Crystal & Symmetry & Case & Method & Surface formation energy [J/m2] \\
\hline
GaIn₆Mg₂Ca₃ & No. 62 & (010) surface & ML-DFT (r2SCAN) & 0.68 \\
ordered TaGa₀.₅Al₀.₅ & No. 14 & (010) surface & ML-DFT (r2SCAN) & 2.11 \\
C₁₀H₁₀ClNO & No. 4 & (010) surface & ML-r2SCAN+rVV10 & 0.11 \\
Al₃Li₁₂Si₄ & No. 220 & (310) surface & ML-r2SCAN+rVV10 & 0.85 \\
SnNi₃ & No. 221 & (221) surface & ML-DFT (r2SCAN) & 1.78 \\
IrCa₄Ge₁₂ & No. 229 & (310) surface & ML-DFT (r2SCAN) & 0.79 \\
KIO₃ & No. 161 & (112̄0) surface & ML-DFT (r2SCAN) & 0.29 \\
RaBaO₄ & No. 62 & (211) surface & ML-r2SCAN+rVV10 & 0.67 \\
AgLa₅Se₈ & No. 82 & (112) surface & ML-r2SCAN+rVV10 & 0.77 \\
In4AsSb3 & I-42m & (101) surface & ML-DFT (r2SCAN) & 0.56 \\
TiRhYO₅ & No. 4 & (001) surface & ML-r2SCAN+U+rVV10 & 1.72 \\
Sr2SnZrO6 & P-1 & (11-1) surface & ML-DFT (r2SCAN) & 1.32 \\